{"formula": "orthorhombic ordered Zn2Ga0.5Al2.5S6", "sg": "Immm", "xc": "ML-vdW-DF3-opt2", "predicted Eg [eV]": 1.81}